Machine-learning estimates, not calculations

crystal & symmetry & system & method & remark & result \\
\hline
α-Al2O3 & R-3c & complex of Ta on the Al sublattice and the Ge-on-Al substitution at nearest-neighbour separation & ML-predicted HSE06 & shallow levels aren't counted & (+3/+2) level measured from the valence band maximum 4.17 eV \\
wurtzite AlN & - & As_Al-As_N complex & estimated HSE06 & shallow levels aren't counted & location of ε(+2/+1) above the valence band edge 3.03 eV \\
polar orthorhombic HfO2 & - & interstitial sodium beside potassium at a hafnium site & ML-estimated HSE06 & shallow levels aren't counted & thermodynamic charge transition level (+1/0) from the valence band 0.88 eV \\
hexagonal GaN & - & Cl occupying one N site immediately neighbouring Re on the Ga sublattice & ML-HSE06 & shallow levels aren't counted & ε(0/-1) referenced to the valence band edge 3.18 eV \\